AgCaGe3 (#107) was studied in ML-r2SCAN, where its plasma frequency equals 5.54 eV.
Pt2Sn4Sr3 (#12) was studied in ML-r2SCAN, where its plasma frequency equals 3.11 eV.
Ba2Ca3Sr7 (#10) was studied in ML-r2SCAN, where its plasma frequency equals 1.51 eV.
Within ML-r2SCAN, CoPt6V2 (#69) is found to have a plasma frequency of 4.16 eV.
CrPt8 (#139) was studied in ML-r2SCAN, where its plasma frequency equals 6.07 eV.
Within ML-r2SCAN, B4Mg4Nb2O13Y5 (#146) is found to have a plasma frequency of 1.31 eV.
Within ML-r2SCAN, LaCoP (I41md) is found to have a plasma frequency of 1.91 eV.
ZrZn17CoAu6 (P63/m) was studied in ML-r2SCAN, where its plasma frequency equals 3.68 eV.